This document contains no calculations or measurements, only machine-learned estimates of what each named method would give. Some random noise has been added.

In the case of the Al interstitial added to a cluster of two As substituted next to a vacancy in Si (remark: all defects neutral), the incremental interstitial binding energy from ML-estimated HSE06 is 5.1 eV.
Result for Cr at an interstitial site with one Zr atom in an interstitial position as its nearest neighbour in silicon, ML-estimated HSE06 level, binding energy (energy released when two neutral defects form a neutral pair): 1.12 eV.
With exchange and correlation described by ML-estimated HSE06, the binding energy for Cr at an interstitial site paired with Fe occupying one Si site at nearest-neighbour distance in SiGe, ordered as zinc blende (the real alloy is random) (remark: all defects neutral) is 2.32 eV.
At the ML-estimated HSE06 level, the pairwise binding energy for a complex of one Cd atom in place of a host Ge atom and the Li interstitial at nearest-neighbour separation in SiGe, ordered as zinc blende (the real alloy is random) (remark: all defects neutral) is about 1.9 eV.
According to ML-estimated HSE06, the binding energy for the first-neighbour pair formed by Ti on a host lattice site and a single F interstitial in silicon (remark: all defects neutral) equals 2.0 eV.
Modelling a defect pair in Ge (Fd-3m) with an extra Au atom between lattice sites next to a single N interstitial with ML-estimated HSE06, one finds that the binding energy (energy released when two neutral defects form a neutral pair) is 1.50 eV.
Checked the ML-estimated HSE06 interstitial detachment energy (cost of moving the added interstitial far from the cluster, all species neutral) for the complex formed when interstitial Fe joins a vacancy whose nearest neighbours include four As in Ge and got 2.6 eV.
For the Mo interstitial attached to the vacancy-centred Sb2V cluster in Si, the ML-estimated HSE06 interstitial binding energy (relative to the existing neutral cluster and a distant neutral interstitial, positive if bound) is about 2.5 eV.
ML-estimated HSE06 pair binding energy (neutral charge states, negative if unbound) for a defect pair in SiGe, ordered as zinc blende (the real alloy is random) with As at a site normally held by Si next to a single Ta atom replacing Si: 0.5 eV.
Note that the ML-estimated HSE06 pair dissociation energy (energy needed to split the neutral pair into isolated neutral defects) for a single Zr atom replacing Ge directly beside Sb at a site normally held by Ge in SiGe, ordered as zinc blende (the real alloy is random) is 0.96 eV.
The ML-estimated HSE06 functional places the pair binding strength (energy by which the neutral pair lies below its separate neutral constituents) for a pair of adjacent defects in SiGe (F-43m) comprising substitutional C on the Si site and an extra Fe atom between lattice sites at 0.8 eV.
For the defect in Ge made by adding an interstitial Ti atom to the N4V complex, we find the ML-estimated HSE06 interstitial detachment energy (cost of moving the added interstitial far from the cluster, all species neutral) to be 2.8 eV.
For a defect pair in silicon with Pt substituting for Si next to one Ru atom in an interstitial position, we find the ML-estimated HSE06 neutral-pair binding energy (positive when the pair is more stable than its separate neutral parts) to be about 1.8 eV.
